Estimates for ideal, clean interfaces

Crystal	Method	Remark	Work of separation [J/m²]
TiAl-terminated Ti₃AlC(111) covered by ruthenium aluminide (110)	ML-estimated r2SCAN+rVV10	this method has passed no lab check, and failed one on pairs that react	4.83
triclinic CaGe₂O₅(010) grown on hexagonal boron nitride (0001)	ML-estimated r2SCAN+rVV10	-	0.27
Pm-3m ScAl3(110) on Pm-3m ThRh3(110)	ML-estimated r2SCAN+rVV10	-	5.31
cubic ScPt₃(100) grown on cubic aluminum arsenide (110)	ML-estimated r2SCAN+rVV10	this method failed a lab check: work of separation	2.63
Fm-3m TaC(100) on Pm-3m ScPt(110)	ML-estimated r2SCAN+rVV10	-	2.7
Imma BaAg2(011) on I4/mmm Ca2ZnN2(001)	ML-estimated r2SCAN+rVV10	this method failed a lab check: work of separation	0.66
cubic TmMg(100) grown on orthorhombic V₆Si₅(010)	ML-estimated r2SCAN+rVV10	-	3.36
cubic cobalt aluminide (100) grown on orthorhombic lead(II) oxide (100)	ML-estimated r2SCAN+rVV10	this method failed a lab check: work of separation	1.45
Sc-terminated scandium diboride (112̄1) covered by ruthenium aluminide (110)	ML-estimated r2SCAN+rVV10	this method has passed no lab check, and failed one on pairs that react	2.79
Fm-3m ScS(100) on Fm-3m CdO(100)	ML-estimated r2SCAN+rVV10	this method failed a lab check: work of separation	2.23
cubic barium stannate (100) grown on trigonal barium zincate (011̄2)	ML-estimated r2SCAN+rVV10	-	2
trigonal tantalum hemicarbide (0001) grown on hexagonal gallium nitride (0001)B	ML-estimated r2SCAN+rVV10	this method failed a lab check: work of separation	4.23
ε-ZnO₂H₂(001) grown on silica(001) [I4̄2d]	ML-estimated r2SCAN+rVV10	-	2.9
tetragonal tungsten disilicide (001) grown on rhombohedral bismuth telluride (0001)	ML-estimated r2SCAN+rVV10	this method failed a lab check: work of separation	0.66
Ni(111) on B2O3(01−11) (trigonal boria structure)	ML-estimated r2SCAN+rVV10	this method failed a lab check: a work of adhesion's change between two substrates	0.64
hexagonal cadmium selenide (0001)A grown on trigonal Mg₄Ta₂O₉(0001)	ML-estimated r2SCAN+rVV10	-	0.63
fcc nickel(111) grown on fcc lead(110)	ML-estimated r2SCAN+rVV10	-	2.3
tetragonal ditungsten boride (211) grown on hexagonal lithium peroxide (101̄0)	ML-estimated r2SCAN+rVV10	this method failed a lab check: work of separation	2.8
Fd-3m MgCu2(111) on P63/mmc Cr2AlC(0001)	ML-estimated r2SCAN+rVV10	-	4.32
Pm-3m Ti3AlC(111) on I41/amd Sn(101)	ML-estimated r2SCAN+rVV10	-	2.71
rhombohedral RbNdSe₂(101̄4) grown on cubic HfPdSn(100)	ML-estimated r2SCAN+rVV10	-	1.33
Pm-3m HoHg(100) on Fd-3m Y2Ti2O7(100)	ML-estimated r2SCAN+rVV10	this method failed a lab check: work of separation	2.54
Fm-3m TbAs(100) on P4mm BaTiO3(110)	ML-estimated r2SCAN+rVV10	this method failed a lab check: work of separation	0.96
Fm-3m Ag(111) on Pm-3m CoAl(100)	ML-estimated r2SCAN+rVV10	-	2.98
C54-type titanium disilicide (010) covered by CuAu(101)	ML-estimated r2SCAN+rVV10	this method has passed no lab check, and failed one on pairs that react	2.89
cubic cobalt aluminide (100) grown on tetragonal copper dialuminide (211)	ML-estimated r2SCAN+rVV10	-	5.89
tetragonal tin(101) grown on tetragonal iron platinum (101)	ML-estimated r2SCAN+rVV10	-	2.62
B20 PdGa(100) grown on cubic Laves phase PrPt₂(100)	ML-estimated r2SCAN+rVV10	-	2.61
NaTl-type LiGa(111) grown on tetragonal TiAlN₂(001) [rock salt (100)]	ML-estimated r2SCAN+rVV10	-	1.4
Pm-3m CoGa(110) on P63/mmc Hf(0001)	ML-estimated r2SCAN+rVV10	-	4.15
D022 NbGa₃(001) grown on cubic silicon(100)	ML-estimated r2SCAN+rVV10	this method failed a lab check: work of separation	3.55
P63/mmc Re(0001) on R-3m TlBiS2(0001)	ML-estimated r2SCAN+rVV10	this method failed a lab check: work of separation	0.7